# A fitted model's guesses for possibly hypothetical materials

Calculations on Au2Pd2Ag3V (Cm) with ML-DFT (r2SCAN) yield a plasma frequency of 3.18 eV.